{"formula": "a-Ta0.93Nb0.07Ox", "xc": "ML-r²SCAN with HSE06's shift", "remark": "a learned potential made the glass; this method failed a lab check", "predicted Tauc gap [eV]": 4.56}
{"formula": "a-Te0.44Se0.29Sb0.27", "xc": "ML-r²SCAN with HSE06's shift", "remark": "a learned potential made the glass; this method failed a lab check", "predicted Tauc gap [eV]": 0.73}
{"formula": "a-Zn0.54W0.21In0.14Al0.11O1.55", "xc": "ML-r²SCAN with HSE06's shift", "remark": "a learned potential made the glass; this method failed a lab check", "predicted Tauc gap [eV]": 3.71}
{"formula": "amorphous Fe64Ti28Zr8 oxide", "xc": "ML-r²SCAN with HSE06's shift", "remark": "a learned potential made the glass; this method failed a lab check", "predicted Tauc gap [eV]": 3.95}